# Predictions of a model fitted to DFT for materials that may not exist (not calculations)

Q: What does ML-r2SCAN+U give for NaMoF6 (C2/m)?
A: The shear modulus of elasticity is 8.4 GPa.

Task: estimate the ML-r2SCAN meta-GGA result for As₂BaCoRh (I-4m2).
Answer: shear modulus of elasticity 36.7 GPa

Task: estimate the ML-r2SCAN meta-GGA result for GaS₄ScZn (I-4).
Answer: shear modulus of elasticity 16.3 GPa

Q: What does ML-r2SCAN meta-GGA give for C₁₃H₁₆O₄ (P-1)?
A: The shear modulus of elasticity is 5.2 GPa.